Estimated by a model fitted to DFT

| compound | method | remark | ideal work of separation [J m-2] |
|---|---|---|---|
| trigonal Ni2In3 (0001)/tetragonal BaTe2 (100) | surrogate r2SCAN+rVV10 | this method failed a lab check: work of separation | 1.1 |
| CsCl-type YbIn (110)/orthorhombic Nb3B4 (001) | surrogate r2SCAN+rVV10 | - | 3.2 |
| tetragonal MoSi2 (001)/tetragonal TiH2 (101) | surrogate r2SCAN+rVV10 | - | 2.39 |
| cubic YZn (100)/NaCl-type NdSb (100) | surrogate r2SCAN+rVV10 | - | 1.6 |